Predictions of a model fitted to DFT for materials that may not exist (not calculations)

ML-r2SCAN gives orthorhombic Y2SO6 (space group P2_12_12_1, orthorhombic) a modulus of rigidity (G) of 58 GPa.
ML-r2SCAN predicts that triclinic Cs2K4CrHBr6F2 (space group P-1, triclinic) has an estimated VBM–CBM gap of 2.73 eV.
ML-r²SCAN with hybrid band edges predicts that amorphous Ti0.6Zr0.4O2 on monolayer MoSe2 (remark: a learned potential made the glass; this method failed a lab check) has an electron tunneling barrier of 0.43 eV.
ML-r2SCAN gives PdPt on top of a-HfSiO4, with 2 interfacial O atoms per nm² (remark: a learned potential made the glass; this method failed a lab check) an effective metal work function of 5.81 eV.
ML-r2SCAN predicts that the (01-15) surface of CaLi2(CO3)2 (space group R-3) (from the bulk band edges) has an ionisation energy of 6.49 eV.
ML-r²SCAN+rVV10 predicts that amorphous Ga–Ge–S (14 at.% Ga, 14 at.% Ge and 72 at.% S) (remark: a learned potential made the glass) has a dens. of 2.71 g/cm³.
ML-r2SCAN predicts that the (30-32) surface plane of hexagonal Y-Ga-Zn compound YGaZn (space group P-62m, hexagonal) has an E_vac − EF of 3.74 eV.
ML-r²SCAN+D4 gives PrTeI (space group R-3c) a modulus of rigidity (G) of 8.1 GPa.
an ML model of a learned potential predicts that non-crystalline S0.46Si0.27Sb0.27 has a dens. of 2.90 g/cm³.
ML-r2SCAN predicts that the (010) surface of GePaS3 (space group Pnma) (from the bulk band edges) has an ionisation energy of 4.76 eV.
ML-r²SCAN with HSE06 band edges gives the interface between Ti2Ga and Ga2AsP (110) (remark: this method failed a lab check) an n-type SBH of 0.89 eV.
ML-r²SCAN with HSE06 band edges gives an indium dopant on a silicon site in walstromite (BaCa2Si3O9) (at the allowed chemical potentials that minimize its formation energy) (remark: further charges may be stable) an energy of defect formation with the Fermi level at the gap centre of 1.16 eV.
ML-r2SCAN predicts that the (0001) surface plane of trigonal Na2TiF6 (sodium fluorotitanate) (space group P-3m1, trigonal) (from the bulk band edges) has an ionisation energy of 9.46 eV.
ML-r²SCAN+rVV10 gives non-crystalline Te0.33Se0.32S0.19Si0.16 (remark: a learned potential made the glass) a dens. of 4.05 g/cm³.
ML-r²SCAN, from the Fermi surface predicts that hexagonal Nb-Ag compound NbAg2 (space group P6/mmm, hexagonal) has an average plasma frequency of 5.37 eV.
an ML model of a dielectric-dependent hybrid + SOC gives a BiGaO3/YGaO3 heterostructure, (001) orientation, at the in-plane lattice constant of Y0.5Bi0.5ScO3 (remark: this method failed a lab check) a ΔEv (BiGaO3 relative to YGaO3) of 0.99 eV.
ML-HSE06 + SOC gives an InGaAs (50% In)/InAs heterostructure, (001) orientation, at the in-plane lattice constant of Al0.125Ga0.875Sb (remark: this method failed a lab check) a ΔEc (InAs relative to In0.5Ga0.5As) of -0.08 eV.
ML-r²SCAN and r²SCAN+rVV10 predicts that monoclinic BiSbSe3 (space group P2_1/c, monoclinic) has a high-frequency dielectric constant of 12.9.
ML-r2SCAN gives the (100) surface plane of tetragonal Sc-Zn-Sn compound ScZn2Sn2 (space group P4/nmm, tetragonal) an E_vac − EF of 4.23 eV.
ML-r²SCAN on a learned potential's paths predicts that vacancy-mediated thallium self-diffusion in triclinic Tl23Zn3P7S32 (space group P-1, triclinic) (ion charge: 1, path: the easiest) has an activation barrier for hopping of 0.61 eV.
ML-r2SCAN predicts that Fe dissolved in Ru at 700 K has a ΔG_seg (bulk → GB) of -0.28 eV.
ML-r²SCAN+rVV10 predicts that non-crystalline P0.42Si0.35Al0.23O2.1 (remark: a learned potential made the glass) has a Young's modulus of elasticity of 61 GPa.
ML-r2SCAN predicts that the (001) surface of Mn2ZrO5 (space group C2/c) has an ionisation energy of 5.69 eV.
ML-r²SCAN+rVV10 with HSE06 band edges predicts that Fm-3m BaO(100) on F-43m ZnSe(110) has a ΔEv (BaO relative to ZnSe) of 0.29 eV.
ML-r2SCAN gives monoclinic Ta2O5 (tantala) (space group C2/c, monoclinic) (T = 300 K) a κ_lat without phonon-isotope scattering of 8.9 W/mK.
ML-r²SCAN+U predicts that 2H-strontium cobaltite has a hole effective mass mh* of 2.51 m_0.
ML-r²SCAN+rVV10 gives non-crystalline Se0.56Ge0.23Si0.21 (remark: a learned potential made the glass) a dens. of 3.92 g/cm³.
ML-r²SCAN+rVV10 gives amorphous Ge36Nb48Se16 (remark: a learned potential made the glass) a dens. of 7.11 g/cm³.
ML-r²SCAN+rVV10 gives trigonal Sr4CaY2Si2O9 (space group P-31m, trigonal) an enthalpy of formation of -3.10 eV/atom.
ML-r²SCAN+rVV10 with HSE06 band edges gives Cc Cu2SiSe3(010) on P3221 SiO2(01-11) a ΔEv (Cu2SiSe3 relative to SiO2) of 3.99 eV.
ML-HSE06 with spin-orbit coupling where it matters predicts that Ba7Ca2Mn5O20 (space group R-3m) has a conduction-band effective mass of 8.9 m_0.
ML-r²SCAN+rVV10 predicts that triclinic C11H21O2P (space group P-1, triclinic) (remark: without LO-TO splitting) has a highest-frequency Γ mode without LO–TO splitting of 3217 1/cm.